Surrogate-model predictions

According to ML-predicted r2SCAN+rVV10, Cmcm ScGe(010) on I-42d ZnGeAs2(110) (remark: this method failed a lab check: work of separation) has a work of separation (WoS) of 1.5 J m-2.
According to ML-predicted r2SCAN+rVV10, Hf2Ge(101) on top of Ba2ZnN2(110) (remark: this method failed a lab check: work of separation) has a work of separation (WoS) of 2 J m-2.
According to ML-predicted r2SCAN+rVV10, P6222 NbGe2(10-10) on P-6m2 NbN(10-10) has a work of separation (WoS) of 2 J m-2.
At the ML-predicted r2SCAN+rVV10 level, P-31m BaSb2O6(10-11) on P-4m2 HgCdTe2(100) [zincblende (110)] shows a work of separation (WoS) of 0.4 J m-2.